Learned estimates of DFT results (not calculations)

[ML-r2SCAN+U] Fe10Mg6O21 (space group #147): formation energy = -2.1 eV atom⁻¹
[ML-r2SCAN with HSE06 band edges] MgBaO2 (space group #63), point defect Li(Mg) (remark: further charges may be stable): (0/-1) thermodynamic transition level above the valence band edge = 1.2 eV
[ML-GW (G0W0@r2SCAN)] TaHoON2 (space group #69) (remark: 4f levels left out): predicted E_gap = 2.1 eV
[ML-DFT-r2SCAN] Cd8AgLu2LiS12 (space group #6): isotope-pure κ_ph at T = 300 K, averaged over directions (BTE, r2SCAN) = 1.1 W m⁻¹ K⁻¹
[ML-DFT-r2SCAN] PdFeZrSc (space group #2): bare plasma frequency ω_pl = 3.3 eV
[ML-DFT-r2SCAN] SrNa2P2O7 (space group #63): static dielectric constant = 8
[ML-GW (G0W0@r2SCAN)] sodium metaaluminate (space group #63): predicted E_gap = 7.0 eV
[ML-r2SCAN+rVV10] zinc barium zirconium oxide glass (Ba/(Zn+Ba+Zr) = 0.31, Zr/(Zn+Ba+Zr) = 0.12) (remark: a learned potential made the glass): E = 62 GPa
[ML-r2SCAN+rVV10] rock-salt potassium fluoride (100) covered by tetragonal strontium tungstate (101) (remark: this method failed a lab check): ideal work of separation = 0.5 J m-2
[ML-HSE06 on a learned potential's paths] Mg2Si2Ag4S7O (space group #14), vacancy-mediated silver self-diffusion, ion charge: 1, path: the easiest: diffusion barrier = 0.3 eV
[ML-DFT-r2SCAN] CuMn7O15 (space group #26): shear modulus G = 55 GPa
[ML-DFT-r2SCAN] SnAu6Mg(201) surface (space group #123): workfunction = 4.7 eV
[ML-DFT-r2SCAN] IrCo3Te8 (space group #12): formation energy = -0.2 eV atom⁻¹
[ML-DFT-r2SCAN] WVRbCs4O4F8(100) surface (space group #14): ionization potential = 5.2 eV
[ML-DFT-HSE06] cobalt pernitride (space group #187): predicted E_gap = 0.0 eV
[ML-r2SCAN+rVV10 with HSE06 band edges] cubic titanium carbide (100)/orthorhombic strontium carbonate (100) stack (remark: this method failed a lab check): n-type Schottky barrier height = 3.0 eV
[ML-r2SCANh] SnSb12O20 (space group #197): optical dielectric constant = 5.2
[ML-DFT-PBEsol] Nd3Ba2Te6(11-2) surface (space group #12): E_surf = 0.4 J m-2
[ML-DFT-r2SCAN] amorphous SiO2/HfO2 gate stack with 10.9×10¹⁴ cations/cm² in its GdO_x dipole layer (remark: a learned potential made the glass; this method failed a lab check; the HfO2 is largely crystalline): ΔVt = -0.45 V
[ML-r2SCAN, quasi-harmonic to first order] Ta3Te5 (space group #11): mean linear thermal expansion coefficient at 300 K from r2SCAN = 12 ×10⁻⁶ K⁻¹
[ML-r2SCAN+rVV10] FrLiMnSe2 (space group I-4m2), (100) surface, from the bulk band edges: ionization potential = 4.7 eV
[ML-DFT-r2SCAN] Ta3Cu/silica interface (remark: a learned potential made the glass): unrelaxed work of separation = 1.7 J m-2
[ML-r2SCAN+rVV10] Sb-Te-P glass (13 at.% Te and 10 at.% P, balance Sb) (remark: a learned potential made the glass): E = 30 GPa
[ML-DFT-r2SCAN] SrGa4Al2 (space group Immm): formation energy = -0.3 eV atom⁻¹